Surrogate-model predictions

According to surrogate hybrid DFT (HSE06), vacancy-assisted diffusion of substitutional As on O sites in monoclinic zirconium(IV) oxide (charge state -1) has a migration barrier of 3.09 eV.
According to ML-DFT (r2SCAN), Ge migration by the vacancy mechanism in BN (F-43m) (zinc-blende, on B's site, paired with a vacancy of B, charge -2) has a migration barrier of 3.59 eV.
At the ML-predicted DFT (r2SCAN) level, Cd_i diffusion in ordered zinc-blende Si0.5Ge0.5 (charge state +2) shows a migration barrier of 0.59 eV.
At the estimated DFT (r2SCAN) level, In_i diffusion in polar orthorhombic hafnium(IV) oxide (charge state +3) shows a migration barrier of 2.15 eV.
At the ML-predicted DFT (r2SCAN) level, vacancy-assisted diffusion of substitutional Ni on Co sites in hcp cobalt metal shows a migration barrier of 0.81 eV.
At the surrogate DFT (r2SCAN) level, vacancy-assisted diffusion of substitutional Sr on C sites in 3C-carborundum (charge state +2) shows a migration barrier of 5.42 eV.
At the ML-estimated DFT (r2SCAN) level, H_i diffusion in zinc telluride (ZnTe) (charge state +1) shows a migration barrier of 0.5 eV.
At the surrogate DFT (r2SCAN) level, Ta_i diffusion in β-trisilicon tetranitride (charge state +3) shows a migration barrier of 0.93 eV.
According to estimated hybrid DFT (HSE06), Se_i diffusion in anatase titanium(IV) oxide (charge state +2) has a migration barrier of 1.23 eV.
At the ML-DFT (r2SCAN) level, Nb migration by the vacancy mechanism in BeO (P63mc) (wurtzite, on Be's site, paired with a vacancy of Be, charge +1) shows a migration barrier of 2.58 eV.
At the estimated DFT (r2SCAN) level, I_i diffusion in α-quartz silicon(IV) oxide (charge state -1) shows a migration barrier of 0.35 eV.
According to ML-predicted hybrid DFT (HSE06), Se migration by the vacancy mechanism in Y2O3 (Ia-3) (bixbyite, on O's site, paired with a vacancy of O, charge 0) has a migration barrier of 3.02 eV.
According to ML-predicted DFT (r2SCAN), Fe_i diffusion in bixbyite diindium trioxide (charge state +4) has a migration barrier of 1.29 eV.
According to ML-predicted hybrid DFT (HSE06), Co_i diffusion in diamond-cubic carbon (charge state +2) has a migration barrier of 1.21 eV.
According to estimated hybrid DFT (HSE06), Hf migration by the interstitial mechanism in CdTe (F-43m) (zinc-blende, charge +2) has a migration barrier of 1.25 eV.
At the surrogate DFT (r2SCAN) level, Fe_i diffusion in cuprite red copper oxide (charge state +3) shows a migration barrier of 0.54 eV.